Machine-learning estimates for real and hypothetical materials.

At the ML-PBEsol level, Sc7Ni3P3S5 (Pm-3n) shows a bulk resistivity at room temperature of 49 μΩ·cm.
At the ML model of a dielectric-dependent hybrid + spin-orbit coupling level, β-Al0.75Ga1.25O3/β-In0.5Ga1.5O3 on β-Ga2O3(−201) (remark: this method failed a lab check) shows a band offset VBM(β-Al₀.₇₅Ga₁.₂₅O₃) − VBM(β-In₀.₅Ga₁.₅O₃) of -0.41 eV.
According to ML-HSE06, Te vacancy in Bi2GeTe4 (R-3m) (remark: further charges may be stable) has a donor level (+/0) above Ev of 0.61 eV.
According to ML-r²SCAN+rVV10, ZnBeSe₂ (P3m1) has an effective mass of a hole (m*h) of 0.70 m_0.